Zr6FeAl2 on a 4H-SiC (000-1) substrate by ML-r²SCAN => interface energy 1.13 J m⁻²
titanium lead oxide (Ti3PbO8) (space group No. 21), K_i, optimal growth conditions for forming the defect by ML-r2SCAN with HSE06 band edges (remark: further charges may be stable) => energy of defect formation with the Fermi level at the gap centre 2.40 eV
Sc4Os3Pb (space group Im-3m) by ML-r²SCAN => estimated band gap 0.00 eV
NaTaWS4 (space group Pmmn) by ML-r2SCAN+rVV10 (remark: without LO-TO splitting) => maximum zone-center phonon frequency (no LO-TO splitting) 426 1/cm
ordered Ti0.75Zr0.25S2 (space group No. 166), Ba_Ti, optimal growth conditions for forming the defect by ML-r2SCAN+rVV10 with HSE06 band edges (remark: further charges may be stable) => energy of defect formation with the Fermi level at the gap centre 3.56 eV
InBN2 (space group Pna21), B migration by the vacancy mechanism, charge: 3, path: the easiest by ML-r2SCAN on a learned potential's paths => E_mig 3.10 eV
Y9H11S8 (space group No. 166) by ML-HSE => estimated band gap 2.20 eV
RbCaVO4 (space group F-43m) by ML-r²SCAN => hole eff. mass 4.2 m_0
Ag2CdGePo4 (space group I-4) by ML-r2SCAN+rVV10 => compression modulus 38.7 GPa
hexagonal ZrNi3 (10-10) on top of rhombohedral Al2O3 (01-12), fit 2 by ML-r2SCAN+rVV10 with HSE06 band edges (remark: this method failed a lab check) => Schottky barrier height for electrons 3.78 eV
Th2CoRuO2H2 (space group P4/m) by ML-r²SCAN => compression modulus 161 GPa
Ni2Si on InGaP2(001) by ML-r²SCAN => interface energy 1.23 J m⁻²